Neural-network predictions for real and hypothetical materials (not first-principles results).

When Fm-3m LaBi(100) on P43212 SiO2(101), fit 3 is calculated with ML-r2SCAN+rVV10 with HSE06 band edges (remark: this method failed a lab check), the n-SBH is 2.8 eV. When Cmcm ScGe(001) on P42/mnm ZnF2(110), fit 3 is calculated with ML-r2SCAN+rVV10 with HSE06 band edges (remark: this method failed a lab check), the n-SBH is 0.6 eV. We ran ML-r2SCAN+rVV10 with HSE06 band edges on Pm-3m TiRu(110) on P-3m1 SnS2(0001) (remark: this method failed a lab check) and found that its n-SBH is 0.7 eV. When P63/mmc PtSb(10-11) on P41212 SiO2(001) is calculated with ML-r2SCAN+rVV10 with HSE06 band edges (remark: this method failed a lab check), the n-SBH is 3.8 eV. We ran ML-r2SCAN+rVV10 with HSE06 band edges on Im-3m Nb(111) on C2/c BeP2(110) (remark: this method failed a lab check) and found that its n-SBH is 0.7 eV. When Ti5Se4(100) deposited on CdO(100) is calculated with ML-r2SCAN+rVV10 with HSE06 band edges (remark: this method failed a lab check), the n-SBH is -1.0 eV. When MoSi2(001) deposited on La2Zr2O7(110) is calculated with ML-r2SCAN+rVV10 with HSE06 band edges (remark: this method failed a lab check), the n-SBH is 1.9 eV. When P63/mmc Co(0001) on P42/nmc HfO2(001) is calculated with ML-r2SCAN+rVV10 with HSE06 band edges (remark: this method failed a lab check), the n-SBH is 1.8 eV. When ScAl3(100) deposited on MoO3(100) is calculated with ML-r2SCAN+rVV10 with HSE06 band edges (remark: this method failed a lab check), the n-SBH is 0.2 eV. We ran ML-r2SCAN+rVV10 with HSE06 band edges on TiN(100) deposited on Ba3MgNb2O9(01-11) (remark: this method failed a lab check) and found that its n-SBH is 0.2 eV. We ran ML-r2SCAN+rVV10 with HSE06 band edges on Cr(100) deposited on NaErS2(10-14) (remark: this method failed a lab check; 4f levels left out) and found that its n-SBH is 0.4 eV. When PtSe2(0001) deposited on Zr3GeO8(101) is calculated with ML-r2SCAN+rVV10 with HSE06 band edges (remark: this method failed a lab check), the n-SBH is 3.6 eV. We ran ML-r2SCAN+rVV10 with HSE06 band edges on Ta2C(01-11) deposited on MgF2(110) (remark: this method failed a lab check) and found that its n-SBH is 2.5 eV. We ran ML-r2SCAN+rVV10 with HSE06 band edges on Os(10-10) deposited on cubic GeTe(100) (remark: this method failed a lab check) and found that its n-SBH is 0.4 eV. When I41/amd Sn(100) on P-6c2 BaTiSi3O9(0001) is calculated with ML-r2SCAN+rVV10 with HSE06 band edges (remark: this method failed a lab check), the n-SBH is 1.5 eV. We ran ML-r2SCAN+rVV10 with HSE06 band edges on AuZn(110) deposited on cubic HfO2(111) (remark: this method failed a lab check) and found that its n-SBH is 1.8 eV.